# Neural-network predictions for real and hypothetical materials (not calculations)

compound	space group	case	theory	remark	formation energy with Fermi level in mid gap [eV]
GaAlSb2	I-42d	Sb vacancy, in the growth that favours it most	ML-r2SCAN+rVV10 with HSE06 band edges	further charges may be stable	2.85